Values estimated by a neural network for real and hypothetical materials:

AlCrNa$_2$O$_4$ (space group P2/m) was studied in ML-r2SCAN+U, where its bulk modulus K equals 144 GPa.